Ca2Al6V3O16 in P-1, No. 2 | ML-r²SCAN+U (remark: without LO-TO splitting) | top optical phonon: 828 cm-1
R-3m SrCN2(11-20) on I-42d CuInS2(101) | ML-r²SCAN+rVV10 with HSE06 band edges | valence offset (film less substrate): -1.17 eV